Surrogate-model predictions

Crystal & Theory & Remark & Work of separation W_sep [J/m^2] \\
\hline
bcc Li(110)/cubic KCl(100) interface & surrogate r2SCAN+rVV10 & this method failed a lab check: work of separation & 0.2 \\
TiSi₂(111) [Fddd]/orthorhombic Ir₃Si₄(100) interface & surrogate r2SCAN+rVV10 & - & 3.1 \\